Estimates from a network trained on simulations for known or invented materials

Calculations on Pd2B on AlN(0001) with ML-r2SCAN with HSE06 band edges (remark: this method failed a lab check) yield an n-SBH of 2.9 eV.